{"compound": "Nb(110) contact to 1L-α-In2Se3 (tetrahedral In down)", "method": "ML-r²SCAN+rVV10", "unrelaxed work of separation [J/m²]": 5.50}
{"compound": "Re(10-10) contact to 1L-GaS", "method": "ML-r²SCAN+rVV10", "unrelaxed work of separation [J/m²]": 1.67}